Machine-learning estimates, not calculations

formula & space group & case & theory & remark & result \\
\hline
ZB GaAs & - & Cl on As's site next to interstitial Fe & ML-HSE06 & shallow levels aren't counted & ε(+2/+1) − E_V 0.85 eV \\
wurtzite GaN & P63mc & Cd on Ga's site next to Nb on Ga's site & estimated HSE06 & shallow levels aren't counted & ε(+1/0) above the valence band maximum 2.54 eV \\
monoclinic HfO2 & - & nearest-neighbor pair of a K_i interstitial and a Fe interstitial & ML-predicted HSE06 & shallow levels aren't counted & +3/+2 charge-state transition energy above the VBM 2.2 eV \\
alpha-Al2O3 & - & nearest-neighbour configuration of Ge substituting for Al and substitutional Nb on the Al site & ML-HSE06 & shallow levels aren't counted & location of ε(-2/-3) above the valence band edge 7.65 eV \\
4H-SiC & P63mc & nearest-neighbor pair of sulfur in place of one silicon atom and a nitrogen atom occupying a silicon site & ML-estimated HSE06 & - & charge-conserving binding energy for N_Si(+1) + S_Si(+2) → N_Si–S_Si(+3) -0.59 eV \\